Within ML-r2SCAN with HSE06 band edges, F replacing O in BaCO3 (Pnma) (remark: further charges may be stable) is found to have a transition level above valence band (+1/0) of 3.4 eV.
a bilayer of Lu2PI2 was studied in ML-r2SCAN+rVV10 (remark: this method failed a lab check), where its work of separation equals 0.25 J/m².
Cmcm SnSe(010) on P4/nmm LaOF(001) was studied in ML-r2SCAN+rVV10 with HSE06 band edges, where its valence offset (film less substrate) equals 2.8 eV.
Within ML-DFT (r2SCAN), glassy (Al2O3)0.449(SiO2)0.449(TiO2)0.101 (remark: a learned potential made the glass) is found to have an estimated gap with tail states of 3.2 eV.
Fd-3m LaPt2(111) on P63mc GaN(0001)A, fit 2 was studied in ML-r2SCAN+rVV10 with HSE06 band edges (remark: this method failed a lab check), where its electron barrier equals 1.4 eV.
Within ML-DFT (r2SCAN), a (1 0 0) slab of cubic KNbO3 is found to have an ionization potential of 4.7 eV.
Within ML-DFT (r2SCAN), SiO2 with a largely disordered AlBe metal gate (remark: a learned potential made the glass; this method failed a lab check) is found to have an effective work function of 3.8 eV.
Within ML-DFT (r2SCAN), VRh on c-BN(001) is found to have an interface energy of 3.3 J/m².
amorphous SiO2/HfO2 with a mixed-oxide dipole layer (50% Na, 50% Sc) was studied in ML-DFT (r2SCAN) (remark: a learned potential made the glass; this method failed a lab check; the HfO2 is largely crystalline), where its threshold shift equals -0.97 V.
Within ML-DD-RSH-CAM, Co on Mg's site in MgSO4·H2O (C2/c) (remark: further charges may be stable) is found to have a transition level above valence band (0/-1) of 7.9 eV.
The Y–P antisite pair in Y3PN5 (I4/mcm) (charge: 0) was studied in ML-DFT (r2SCAN), where its energy to exchange two nearby atoms equals 5.2 eV.
K2Si2O5 (I4/m) was studied in ML-DFT (r2SCAN), where its electronic permittivity equals 2.3.
Within ML-DFT (r2SCAN), BeCrO4 (Cmcm) is found to have an electronic permittivity of 3.9.
monolayer GeSe on Au(110) was studied in ML-r2SCAN+rVV10, where its unrelaxed work of separation equals 1.1 J/m².
C18H10FeN6Pd (Pnnm) was studied in ML-r2SCAN+rVV10, where its hole mass equals 3.2 m_e.
ScCdAg4 (Cmmm) was studied in ML-DFT (r2SCAN), where its bulk modulus equals 95 GPa.
Cu3RbSe8 (Pm) was studied in ML-r2SCAN+rVV10, where its bulk modulus equals 33 GPa.
Pd2AgGa2 (C2/m) was studied in ML-DFT (r2SCAN), where its plasma frequency equals 6.3 eV.
C2/c Ta2O5(100) on I-42d CuInS2(110), fit 2 was studied in ML-r2SCAN+rVV10 with HSE06 band edges, where its valence offset (film less substrate) equals -3.0 eV.
Within ML-r2SCAN+rVV10, glassy Si66N34 (at.%, 3.125 g/cc) (remark: a learned potential made the glass) is found to have a Young's modulus of 224 GPa.
Within ML-DFT (r2SCAN), AgHg2AlSe4 (I-4) (temperature: 300) is found to have a mean lattice thermal conductivity with one isotope of each element at 300 K by the Boltzmann equation in r2SCAN of 0.4 W/(m K).
Within ML-r2SCAN+rVV10, glassy Ga33Sb22Te30Se15 (remark: a learned potential made the glass) is found to have a formation energy of -0.2 eV/atom.
Within ML-r2SCAN+rVV10 with HSE06 band edges, Pd13Te3(100) on a Ba3P4(110) substrate (remark: this method failed a lab check) is found to have an electron barrier of 0.5 eV.
Within ML-DFT (r2SCAN), Sc6TeO12 (R-3) is found to have an electronic permittivity of 4.3.